Estimates, from a fitted model

# ML-estimated band-gap energy [eV]; ML-estimated melting point [K]; ML-estimated average atomic volume [Å³]; ML-estimated shear modulus [GPa]; ML-estimated Debye temperature [K]
Fe(NCO)2 (C2/m) = 3.44 807 12.9 20.8 350
Ca0.988Bi0.012O = 6.05 2940 13.9 79 630
SbAuO3 (R-3m) = 1.61 1218 14.2 46.9 300
Y1.9Gd0.1HfS5 = 1.63 1827 20 45.5 320
SrV2As0.02P1.98O11 = 2.38 1241 12.3 46.9 510
V0.85P0.15AgI2O8 = 2.23 735 14.4 20.3 250
Ba0.5Sr1.5NbN3 = 2.42 1751 18.0 40.8 330
Ge5Te8Rh = 0.45 829 28 20.8 200
GaN0.4As0.6 = 1.22 1451 17.5 62 400
Na0.9Li0.1VO3 (C2/c) = 2.96 872 13.9 19.8 370
BaInBiS4 = 1.84 1225 26 21.6 220
LiBe2P0.6As2.4O10 = 5.69 1199 11.5 45.0 520
CuHg2GaTe4 = 0.40 960 30 19.1 170
Y2ZnS4 = 2.78 1766 24 28.4 310
Sn3Se4 = 0.70 913 27 14.7 170
As4HoLiSe12 = 1.43 779 26 12.1 180
Sr2YVO6 = 2.81 2153 14.2 57 460
CsV2I3O13 = 2.27 774 16.2 18.9 250
Al1.96Sn0.04O3 = 7.59 2106 8.8 140 950
LiSnPSe4 = 1.77 808 25 11.8 180
NaSr4B3O9 (Ama2, no. 40) = 5.58 1662 13.1 36.1 410
Cs2TeBr5.88Cl0.12 = 2.21 1003 36 6.9 120
PbTe0.45Se0.35S0.184O0.016 = 0.34 1155 30 24.5 170
Eu2Ta(OF)2 = 0.91 1812 15.3 49.7 300
LiLa(RuO3)2 = 0.27 1587 11.4 56 420
La0.22In1.78S3 = 1.74 1293 23 25.0 260
RbTlO2 (R-3m) = 2.38 1324 16.7 32.5 250
BaNiH3I = 2.98 881 18.5 13.0 190
Zn1.64Cu0.36GeO4 = 3.45 1587 12.2 39.1 410
CsVS3 (Pnma, no. 62) = 1.38 903 28 7.5 160
Ag2F23Hf4K3 (P21/c, no. 14) = 2.90 903 15.2 16.1 230
Sm3Ho2Ag3Te3O6 = 1.90 1757 18.9 37.2 250